Estimates for ideal, clean interfaces

Formula	Method	Remark	Work of separation [J m⁻²]
CaMoO₄(001) (scheelite structure) covered by Ca(001)	ML-r²SCAN+rVV10	this method failed a lab check: a work of adhesion's change between two substrates	1.39
P6/mmm MgB2(10-10) on P-3m1 Li2CeP2(0001)	ML-r²SCAN+rVV10	this method failed a lab check: work of separation	2.02